To the reader: each result here is what a machine-learned model estimates the named functional would give, not a calculation or measurement. Some random noise has been added.

For the defect in Ge made by adding a single Na interstitial to the S2V complex, ML-predicted HSE06 hybrid DFT gives the interstitial binding energy (relative to the existing neutral cluster and a distant neutral interstitial, positive if bound) as about 2.2 eV.
The table lists the ML-predicted HSE06 hybrid DFT interstitial trapping energy (energy before capture minus energy after, neutral charge states throughout) for diamond-cubic Ge (Fd-3m) containing interstitial O attached to a vacancy with two Mg on neighbouring lattice sites as about 2.9 eV.
The predicted binding energy (positive if they attract) (between neutral defects) for interstitial Co next to P on a lattice site in diamond cubic elemental silicon, using ML-predicted HSE06 hybrid DFT, is about 0.7 eV.
Property: Eb (> 0 is attractive) for neutral pair from neutral constituents; system: the Zn-Zr pair (Zn_{Si}–Zr_{Si}) in zinc-blende SiGe (F-43m, ordered alloy phase); ML-predicted HSE06 hybrid DFT value: 0.40 eV.
The binding energy (positive if they attract) (between neutral defects) that ML-predicted HSE06 hybrid DFT assigns to Au at the Si position complexed with Zr at the Si position (Au_Si–Zr_Si) in zinc-blende SiGe (ordered mixed crystal) is 0.6 eV.
Going by ML-predicted HSE06 hybrid DFT, the interstitial trapping energy (energy before capture minus energy after, neutral charge states throughout) for α-Ge containing one Ta atom in an interstitial position attached to the vacancy-centred Al2V cluster should be 2.0 eV.
The interstitial-to-cluster binding energy obtained with ML-predicted HSE06 hybrid DFT for an interstitial Ta atom attached to a vacancy with three P on neighbouring lattice sites in diamond-cubic Ge (Fd-3m) (remark: all defects neutral) is 3.2 eV.
The table lists the ML-predicted HSE06 hybrid DFT binding energy (positive if they attract) (between neutral defects) for the Ti(Ge)–Mo(i) complex in diamond-cubic germanium as 1.6 eV.
The ML-predicted HSE06 hybrid DFT result for the pairing energy (neutral defects, isolated defects minus complex) of Y on Ge's site next to interstitial Au in diamond-cubic Ge (Fd-3m) is about 2.62 eV.
The ML-predicted HSE06 hybrid DFT prediction for the pair binding energy (neutral pair from neutral constituents, isolated defects minus complex) of the W-Al pair (Wᵢ–Al_{Ge}) in zinc blende Si₀.₅Ge₀.₅ (an ordered alloy) is 1.2 eV.
For the total vacancy-dopant binding energy for a vacant site bordered by one Be and two As in substitutional positions in α-Ge (remark: all defects neutral), the ML-predicted HSE06 hybrid DFT value is about 3.4 eV.
The short answer is that the ML-predicted HSE06 hybrid DFT pairing energy (neutral pair from neutral constituents, energy released on pairing) for a substitutional Ga dopant complexed with a substitutional vanadium dopant in Ge is 0.56 eV.
ML-predicted HSE06 hybrid DFT puts the association energy (neutral pair from neutral constituents, energy released on pairing) for a $\mathrm{W_{i}}$-$\mathrm{Cu_{i}}$ pair in Ge at 0.92 eV.
In the ML-predicted HSE06 hybrid DFT description of interstitial Cr held at the In2V complex in Si-I, the trapping energy (energy released when the neutral cluster binds one more neutral interstitial) is 2.0 eV.
The ML-predicted HSE06 hybrid DFT binding energy (positive = bound) for neutral pair from neutral constituents for Fe on Ge's site next to interstitial Ti in diamond-cubic Ge (Fd-3m) is 2.5 eV.
As for interstitial Fe next to interstitial Zn in zinc-blende SiGe (F-43m, an ordered alloy), the Eb (neutral defects, energy released on pairing) with ML-predicted HSE06 hybrid DFT comes out at 1.05 eV.
For a system consisting of niobium on a lattice site adjacent to hafnium in an interstitial position in α-germanium, the ML-predicted HSE06 hybrid DFT binding energy Eb for neutral pair from neutral constituents (energy released on pairing) is about 1.86 eV.
